| compound | functional | remark | result |
|---|---|---|---|
| Pnnm RuSb2(101) on Pbcn BiVO4(001) | ML-r2SCAN+rVV10 with HSE06 band edges | - | ΔE_v (RuSb2 relative to BiVO4) 3.0 eV |
| cubic potassium chloride (100) covered by rhombohedral RbSmO2(0001) | ML-r2SCAN+rVV10 with HSE06 band edges | 4f levels left out | ΔE_v (RbSmO2 relative to KCl) 4.8 eV |
| trigonal hafnium diselenide (0001) covered by tetragonal AlInP2(112) [zincblende (110)] | ML-r2SCAN+rVV10 with HSE06 band edges | - | ΔE_v (AlInP2 relative to HfSe2) 0.0 eV |
| tetragonal magnesium fluoride (101) covered by monoclinic magnesium molybdate (010) | ML-r2SCAN+rVV10 with HSE06 band edges | - | ΔE_v (MgMoO4 relative to MgF2) 2.3 eV |
| I4/mmm CaO2(001) on Pnma GeSe(100) | ML-r2SCAN+rVV10 with HSE06 band edges | - | ΔE_v (CaO2 relative to GeSe) -1.4 eV |
| Pbcn MgTe2O5(110) on Ia-3d Y3Al5O12(110) | ML-r2SCAN+rVV10 with HSE06 band edges | - | ΔE_v (MgTe2O5 relative to Y3Al5O12) 1.7 eV |
| trigonal GST(0001) covered by cubic calcium sulfide (100) | ML-r2SCAN+rVV10 with HSE06 band edges | - | ΔE_v (CaS relative to Ge2Sb2Te5) -0.9 eV |
| cubic strontium telluride (100) covered by CsCl-type thallium chloride (100) | ML-r2SCAN+rVV10 with HSE06 band edges | - | ΔE_v (TlCl relative to SrTe) -1.0 eV |
| orthorhombic tetraindium triselenide (100) covered by tetragonal bismuth oxyiodide (001) | ML-r2SCAN+rVV10 with HSE06 band edges | - | ΔE_v (BiOI relative to In4Se3) -2.1 eV |
| cubic scandium fluoride (100) covered by cubic potassium magnesium fluoride (110) | ML-r2SCAN+rVV10 with HSE06 band edges | - | ΔE_v (KMgF3 relative to ScF3) 0.6 eV |
| P21/c Ba3As14(010) on P-4m2 InGaAs2(100) [zincblende (110)] | ML-r2SCAN+rVV10 with HSE06 band edges | - | ΔE_v (Ba3As14 relative to InGaAs2) -0.8 eV |
| cubic ScPdSb(110) covered by trigonal SrZn2As2(0001), lattice match 2 | ML-r2SCAN+rVV10 with HSE06 band edges | - | ΔE_v (SrZn2As2 relative to ScPdSb) -0.6 eV |
| I-42d CuGaTe2(110) on P63/mmc Li3P(10-10) | ML-r2SCAN+rVV10 with HSE06 band edges | - | ΔE_v (CuGaTe2 relative to Li3P) 0.1 eV |
| cubic beryllium selenide (110) covered by half-Heusler YNiSb(110) | ML-r2SCAN+rVV10 with HSE06 band edges | - | ΔE_v (YNiSb relative to BeSe) 1.8 eV |
| Cmcm BaPdS2(110) on I41/amd HfSiO4(110) | ML-r2SCAN+rVV10 with HSE06 band edges | - | ΔE_v (BaPdS2 relative to HfSiO4) 4.6 eV |
| Fm-3m CoO(100) on Fd-3m FeIn2O4(100) | ML-r2SCAN+rVV10 with HSE06 band edges | - | ΔE_v (CoO relative to FeIn2O4) 0.0 eV |